Values estimated by a neural network for known or invented materials (not first-principles results):

We ran ML-r²SCAN+rVV10 with HSE06 band edges on the cubic YH₂(111)/cubic AlAs(100) interface, lattice match 2 (remark: this method failed a lab check) and found that its barrier height Φ_Bn is 0.7 eV.

When Pbam Y4C5(010) on P41212 TeO2(100) is calculated with ML-r²SCAN+rVV10 with HSE06 band edges (remark: this method failed a lab check), the barrier height Φ_Bn is 1.4 eV.

We ran ML-r²SCAN+rVV10 with HSE06 band edges on the cubic ScPt(110)/chalcopyrite MgGeAs₂(001) interface (remark: this method failed a lab check) and found that its barrier height Φ_Bn is 0.9 eV.

We ran ML-r²SCAN+rVV10 with HSE06 band edges on the orthorhombic Pt₃Ge₂(100)/hexagonal GaS(0001) interface (remark: this method failed a lab check) and found that its barrier height Φ_Bn is 0.6 eV.

When P63/mmc Hf(0001) on R-3m Ba3As2O8(01-12) is calculated with ML-r²SCAN+rVV10 with HSE06 band edges (remark: this method failed a lab check), the barrier height Φ_Bn is 1.4 eV.

When P-3m1 Ta2C(01-11) on F-43m BP(111)A, fit 3 is calculated with ML-r²SCAN+rVV10 with HSE06 band edges (remark: this method failed a lab check), the barrier height Φ_Bn is 0.9 eV.

We ran ML-r²SCAN+rVV10 with HSE06 band edges on the cubic Ca(111)/cubic SrCl₂(111) interface (remark: this method failed a lab check) and found that its barrier height Φ_Bn is 0.9 eV.

When I41/amd YSi2(001) on P4/nmm SrTiN2(001) is calculated with ML-r²SCAN+rVV10 with HSE06 band edges (remark: this method failed a lab check), the barrier height Φ_Bn is 0.3 eV.